Within an ML model of a learned potential, a-Ga6Te83S11 is found to have a ρ_mass of 5.49 g/cm^3.
Ba2CaRuSb3 (Cmcm) was studied in ML-r2SCAN, where its predicted electronic band gap equals 0.00 eV.
R-3m BaTiF6(10-10) on Fm-3m CeO2(111) was studied in ML-r²SCAN+rVV10 with HSE06 band edges, where its Ev(BaTiF6) - Ev(CeO2) equals -3.27 eV.
orthorhombic Ba2Ta5Cd4NO17 (Pnma) was studied in ML-HSE06, where its predicted electronic band gap equals 3.33 eV.
Within ML-PBE0, monoclinic ZnIBr2 (C2) is found to have a predicted electronic band gap of 3.48 eV.
Within ML-r²SCAN+rVV10, amorphous Te54P26H20 oxide (remark: a learned potential made the glass) is found to have an energy of formation ΔEf of -1.51 eV/atom.
Within ML-r2SCAN, tetragonal SrRu2BP (I4mm) is found to have a formation enthalpy of -0.77 eV/atom.
Within ML-DD-RSH-CAM, Na vacancy in Na2SiSeO2 (P21/c) (remark: further charges may be stable) is found to have an ε(-/0) − Ev of 1.63 eV.
Zn0.625Cd0.375S0.375Te0.625/In0.25Al0.75As0.625Sb0.375 on InP0.8125Sb0.1875(001) was studied in ML-HSE06 + SOC (remark: this method failed a lab check), where its Ev(Zn0.625Cd0.375S0.375Te0.625) - Ev(In0.25Al0.75As0.625Sb0.375) equals -0.39 eV.
Within ML-r2SCAN, a-(Al2O3)0.575(HfO2)0.236(ZrO2)0.189 (remark: a learned potential made the glass) is found to have an ε(0) of 11.9.
Within ML-HSE06 + SOC, an Al0.375Ga0.625As0.0625Sb0.9375/Al0.75Ga0.25As0.625Sb0.375 heterostructure on GaAs0.5625Sb0.4375(110) (remark: this method failed a lab check) is found to have an Ec(Al0.75Ga0.25As0.625Sb0.375) - Ec(Al0.375Ga0.625As0.0625Sb0.9375) of 0.17 eV.
Nd3GdCd2O8 (Pnma) was studied in ML-r2SCAN, where its mean linear CTE at room temperature equals 7.8 ×10⁻⁶ K⁻¹.
Within an ML model of the study of adsorption in HSE06+D4 (starting from r²SCAN's structures), the (131) surface of Y6As5 (C2/m) is found to have an E_ads(H) from HSE06+D4 of -0.63 eV.
Within ML-r2SCAN, tetragonal Ca2Cu3Sn2SbS2 (I-4m2) is found to have a B0 of 63 GPa.
rhombohedral Si3BPt8 (R-3) was studied in ML-r²SCAN+rVV10, where its modulus of elasticity in shear equals 59 GPa.
orthorhombic ZrScCa6(010) surface (Pmm2) was studied in ML-r2SCAN, where its γ_surf equals 0.60 J/m2.
monoclinic Sm2MgPdO6 (P21/c) was studied in ML-r2SCAN, where its modulus of elasticity in shear equals 81 GPa.
Within ML-r²SCANh, ZnLa2O4 (C2/m) is found to have a high-frequency dielectric constant ε∞ of 3.79.
Within ML-r2SCAN, orthorhombic V2CuGe (Ama2) is found to have a formation enthalpy of -0.21 eV/atom.
Within ML-HSE06 + SOC, an In0.8125Ga0.1875As/Al0.6875Ga0.3125As0.6875Sb0.3125 heterostructure on InP(001) (remark: this method failed a lab check) is found to have an Ec(Al0.6875Ga0.3125As0.6875Sb0.3125) - Ec(In0.8125Ga0.1875As) of 1.05 eV.
Within an ML model of a dielectric-dependent hybrid + SOC, BiAlO3/SrZr0.25Ti0.75O3 on AgNbO3(001) (remark: this method failed a lab check) is found to have an Ec(SrZr0.25Ti0.75O3) - Ec(BiAlO3) of 0.31 eV.
Within ML-r²SCAN+rVV10, Cd3In2Ga4Ge3P12 (I-42m) is found to have a predicted electronic band gap of 1.38 eV.
Within ML-PBEsol, Yb8Hf5Ta5 (I4/mmm) is found to have a predicted electronic band gap of 0.00 eV.
Within ML-HSE06, PaBCl4O2 (R3m) is found to have a predicted electronic band gap of 4.03 eV.
Within an ML model of the study of adsorption in HSE06+D4 (starting from r²SCAN's structures), the (110) surface of ScOsH5 (Cmcm) is found to have an E_ads(O) from HSE06+D4 of 0.60 eV.
Samarium at the scandium position in monoclinic ScHfTaO6 (Cm) was studied in ML-r²SCAN with HSE06 band edges (remark: further charges may be stable; 4f levels left out), where its ε(-/0) − Ev equals 4.99 eV.
Within ML-r²SCAN+rVV10, amorphous Nb60Al40 oxide (remark: a learned potential made the glass) is found to have an energy of formation ΔEf of -2.96 eV/atom.
Within ML-r²SCAN+U, monoclinic Bi2NiInO6 (Pc) is found to have a predicted electronic band gap of 0.34 eV.
Within ML-r2SCAN, tetragonal La5Se2Sb (I4/mcm) is found to have a plasma energy of 2.12 eV.
a-Zr0.59Al0.28Hf0.13O1.544N0.211 was studied in ML-r2SCAN (remark: a learned potential made the glass), where its ε(0) equals 20.5.
Within ML-r2SCAN, crystalline CdNb/SiO2 (remark: a learned potential made the glass; this method failed a lab check) is found to have an eWF of 3.84 eV.
Within ML-r²SCAN+rVV10, LaZn(111) [Pm-3m]/Al2O3(0001) [R-3c] (remark: this method failed a lab check) is found to have a work of separation of 2.14 J/m2.